Rough figures, taken from calculations and perturbed at random.

This section concerns an I41md NbAs (103)/R-3c LaAlO3 (11-20) junction (remark: this method failed a lab check: work of separation), whose work of separation per unit area in approximate r²SCAN+rVV10 is 0.9 J m⁻².
This section concerns I41/amd HfSiO4(110) on I-42d AgAlTe2(110), whose CBO (film relative to the substrate) in approximate r²SCAN+rVV10 with HSE06 band edges is 1.0 eV.
Turning to a Σ3(111) Co bicrystal with C inserted at grain-boundary interstitial site 1 (4× supercell), the approximate r²SCAN (Ansatz, mesh ang: 32) energy of segregation per defect amounts to -0.7 eV.
Our approximate r²SCAN (VASP, relaxed) estimate of the ΔΦBn for Ga for Si in plane 3 (site 1, with 4 Si as neighbours) at a contact of amorphous Ti0.50Si0.50 on Si, sample 2 is 0.3 eV.
With the approximate HSE06 functional, the complex binding energy (neutral pair from neutral constituents, positive means attraction) for a nitrogen antisite on the oxygen site neighboring a nitrogen antisite on the oxygen site in sinoite (disilicon dinitride oxide) works out to about 0.4 eV.
The approximate HSE06 migration energy along [0 1 0] for Pt_i migration in θ-aluminum oxide (charge state +2) is 1.50 eV.
In the case of amorphous Si0.7Ta0.3O2.15 on InP (remark: a learned potential made the glass; this method failed its lab check), the VBO (semiconductor relative to the insulator) from approximate r²SCAN with hybrid band edges is 4.35 eV.
For reference, the approximate r²SCAN (VASP, relaxed) segregation energy with respect to a bulk site for silicon contacted by amorphous Ti0.50Si0.50 (sample 3) with In in place of Si at site 1 of plane 3 (4 neighboring Si atoms) is about -1.4 eV.
For reference, the approximate HSE06 complex binding energy (neutral pair from neutral constituents, positive means attraction) for nitrogen incorporated on the selenium sublattice neighboring phosphorus incorporated on the selenium sublattice in 2H-tungsten diselenide (P63/mmc, #194) is about -0.37 eV.
As for antimony incorporated on the tin sublattice neighboring tantalum incorporated on the tin sublattice in tetragonal rutile tin dioxide, the complex binding energy (neutral pair from neutral constituents, positive means attraction) with approximate HSE06 comes out at -0.4 eV.
For reference, the approximate r²SCAN+rVV10 with HSE06 band edges VBO (bottom layer relative to the top layer) for the 2D heterostructure CdI2/PtSe2 (remark: this method failed a lab check: barrier for holes) is about 0.9 eV.
The entry for B for Si in plane 2 (site 4, with 3 Ti and 3 Si as neighbours) at a contact of amorphous Ti0.50Si0.50 on Si, sample 14 records the approximate r²SCAN (Ansatz, unrelaxed, k points: 4) ΔΦBn as 0.10 eV.
Property: VBO (bottom layer relative to the top layer); system: the 2D heterostructure ZrSe3/WSi2N4 (remark: this method failed a lab check: barrier for holes); approximate r²SCAN+rVV10 with HSE06 band edges value: 0.16 eV.
With exchange and correlation described by approximate HSE06 with spin–orbit coupling, the segregation energy with respect to a bulk site for S for Ge in the film (site 6, with 3 Ti and 4 Ge as neighbours) at a contact of amorphous Ti0.50(Si,Ge)0.50 on Si0.5Ge0.5, sample 1 is about -2.1 eV.
Method: approximate HSE06; property: relative solute energy in bulk Si0.75Ge0.25 (solute in bulk Si taken as zero); structure: Tl replacing Ge or Si at the interface between Si0.75Ge0.25 and the Si(001) substrate (at a coverage of 1.69 × 10¹⁴ atoms cm⁻²) (remark: the alloy is an ordered stand-in); value: -0.22 eV.
Estimated CBO (second layer relative to the first layer) for the interface of Al0.625Ga0.375As0.75Sb0.25 with GaAsSb (81.25% Sb) on a (001) InP substrate (approximate HSE06 with spin–orbit coupling): about -0.12 eV.
